- W–Si glass (37 at.% W and 63 at.% Si, mass density 2.604 g cm⁻³): ML-r²SCAN+rVV10 (remark: a learned potential made the glass) Young's modulus 205 GPa
- Hf–Si–Sb–S glass (30 at.% Hf, 17 at.% Si, 18 at.% Sb and 35 at.% S): ML-r²SCAN+rVV10 (remark: a learned potential made the glass) Young's modulus 62 GPa
- As–Sb–Te–Se glass (27 at.% As, 7 at.% Sb, 31 at.% Te and 35 at.% Se): ML-r²SCAN+rVV10 (remark: a learned potential made the glass) Young's modulus 17.3 GPa
- amorphous Bi54Fe46 oxynitride with 32% N: ML-r²SCAN+rVV10 (remark: a learned potential made the glass) Young's modulus 62 GPa
- Ti-Ta-O-N glass (cation ratio Ti:Ta = 78:22, N/(N+O) = 0.48): ML-r²SCAN+rVV10 (remark: a learned potential made the glass) Young's modulus 154 GPa
- HfGaTaO<sub>x</sub> glass (Hf:Ga:Ta = 49:35:16): ML-r²SCAN+rVV10 (remark: a learned potential made the glass) Young's modulus 126 GPa
- AlHfTiMgO<sub>x</sub> glass (Al:Hf:Ti:Mg = 35:27:25:13): ML-r²SCAN+rVV10 (remark: a learned potential made the glass) Young's modulus 140 GPa
- ZrGaO<sub>x</sub> glass (Zr:Ga = 52:48): ML-r²SCAN+rVV10 (remark: a learned potential made the glass) Young's modulus 126 GPa
- GeTiHfLaO<sub>x</sub> glass (Ge:Ti:Hf:La = 39:31:24:6): ML-r²SCAN+rVV10 (remark: a learned potential made the glass) Young's modulus 93 GPa
- Sn–Se–S glass (7 at.% Sn, 24 at.% Se and 69 at.% S): ML-r²SCAN+rVV10 (remark: a learned potential made the glass) Young's modulus 11.0 GPa
- TiNbWO<sub>x</sub> glass (Ti:Nb:W = 70:22:8): ML-r²SCAN+rVV10 (remark: a learned potential made the glass) Young's modulus 99 GPa
- amorphous Ge38Se44Te18: ML-r²SCAN+rVV10 (remark: a learned potential made the glass) Young's modulus 21.1 GPa
- amorphous Ge54Ti15Se26Te5: ML-r²SCAN+rVV10 (remark: a learned potential made the glass) Young's modulus 55 GPa
- Si–Sb–Se glass (8 at.% Si, 20 at.% Sb and 72 at.% Se): ML-r²SCAN+rVV10 (remark: a learned potential made the glass) Young's modulus 16.2 GPa
- ZnGeAlO<sub>x</sub> glass (Zn:Ge:Al = 68:24:8): ML-r²SCAN+rVV10 (remark: a learned potential made the glass) Young's modulus 87 GPa
- tantalum aluminum niobium oxide glass (Al/(Ta+Al+Nb) = 0.13, Nb/(Ta+Al+Nb) = 0.07): ML-r²SCAN+rVV10 (remark: a learned potential made the glass) Young's modulus 90 GPa
- non-crystalline Co–Hf–Nb–Ta (68 at.% Co, 19 at.% Hf, 8 at.% Nb and 5 at.% Ta): ML-r2SCAN (remark: a learned potential made the glass; the modulus is about 15% above a fully relaxed glass's) Young's modulus 141 GPa
- ZrScTiO<sub>x</sub> glass (Zr:Sc:Ti = 53:37:10): ML-r²SCAN+rVV10 (remark: a learned potential made the glass) Young's modulus 139 GPa
- amorphous Hf69B20Si6Ca5 oxynitride with 20% N: ML-r²SCAN+rVV10 (remark: a learned potential made the glass) Young's modulus 131 GPa
- Hf-Mg-O-N glass (cation ratio Hf:Mg = 55:45, N/(N+O) = 0.13): ML-r²SCAN+rVV10 (remark: a learned potential made the glass) Young's modulus 144 GPa
- SiPKO<sub>x</sub> glass (Si:P:K = 56:26:18): ML-r²SCAN+rVV10 (remark: a learned potential made the glass) Young's modulus 41.2 GPa
- zirconium titanium oxide glass (Ti/(Zr+Ti) = 0.25): ML-r²SCAN+rVV10 (remark: a learned potential made the glass) Young's modulus 138 GPa
- amorphous Ga82Mg18 oxynitride with 18% N: ML-r²SCAN+rVV10 (remark: a learned potential made the glass) Young's modulus 122 GPa
- Hf-Al-O-N glass (cation ratio Hf:Al = 82:18, N/(N+O) = 0.05): ML-r²SCAN+rVV10 (remark: a learned potential made the glass) Young's modulus 156 GPa